Surrogate-model predictions

{"formula": "Si", "sg": "Fd-3m", "case": "Pd on the Si site paired with a Si vacancy carrying total charge -2, diamond-cubic", "xc": "ML-predicted r2SCAN", "hopping barrier for long-range diffusion [eV]": 1.45}